Surrogate-model predictions

surrogate hybrid DFT (HSE06) gives an Al-on-In substitution complexed with a Si-on-Ga substitution in monoclinic GaInO₄Zn (#10) (an ordered alloy) a binding energy (positive = bound) for Al_In⁰ + Si_Ga⁺¹ ⇌ (Al_In–Si_Ga)⁺¹ of 0.02 eV.
ML-estimated hybrid DFT (HSE06) gives Snᵢ diffusion in hexagonal La₂O₃ (q = +2) a migration barrier of 1.15 eV.
ML-estimated hybrid DFT (HSE06) predicts that Cl on S's site next to F on S's site in 2H-MoS2 (P63/mmc) has a binding energy (positive = bound) for Cl_S⁰ + F_S⁻¹ ⇌ (Cl_S–F_S)⁻¹ of 0.47 eV.
ML-hybrid DFT (HSE06) predicts that an Al-on-Zn substitution complexed with a Zn self-interstitial in OZn has a binding energy (positive = bound) for Al_Zn⁺¹ + Znᵢ⁺² ⇌ (Al_Zn–Znᵢ)⁺³ of -1.08 eV.